Estimated by a model fitted to DFT

We ran estimated HSE06 on Se migration by the interstitial mechanism in ZnTe (F-43m) (zinc-blende, charge +2) and found that its kinetic barrier to long-range diffusion is 0.9 eV.
When Ge atom at an interstitial site, q = +2 in GaSb (zinc-blende) is calculated with ML-estimated r2SCAN, the migration barrier is 1.14 eV.
We ran surrogate r2SCAN on interstitial Ru with charge +4 in MoS2 (bulk 2H) and found that its hopping barrier for long-range diffusion is 1.41 eV.
We ran ML-predicted HSE06 on interstitial Co in the -1 charge state in zinc-blende ZnSe and found that its migration barrier is 0.66 eV.
When the Sb interstitial with charge +1 in C (diamond-cubic) is calculated with estimated r2SCAN, the hopping barrier for long-range diffusion is 5.57 eV.
When the interstitial Ca atom carrying total charge +2 in InGaZnO4 (ordered crystalline) is calculated with surrogate HSE06, the migration energy is 1.1 eV.
When interstitial Ba in the +2 charge state in SrTiO3 (tetragonal) is calculated with ML-r2SCAN, the kinetic barrier to long-range diffusion is 1.55 eV.
When Ga on the N site paired with a N vacancy in TaN (WC-type) is calculated with surrogate r2SCAN, the long-range migration barrier is 4.97 eV.
We ran ML-estimated r2SCAN on the -5 state of Lu_Ti–V_Ti pair in TiO2 (anatase) and found that its long-range migration barrier is 2.39 eV.
We ran ML-r2SCAN on tellurium hopping via vacancies in GaN (P63mc) (wurtzite, on N's site, paired with a vacancy of N, charge +2) and found that its migration barrier is 4.35 eV.
We ran surrogate r2SCAN on Se migration by the vacancy mechanism in CoSi2 (Fm-3m) (fluorite-type, on Si's site, paired with a vacancy of Si) and found that its migration barrier is 2.2 eV.
We ran ML-HSE06 on Se(O) diffusing via V(O) with charge 0 in Ga2O3 (β-phase) and found that its migration barrier is 3.81 eV.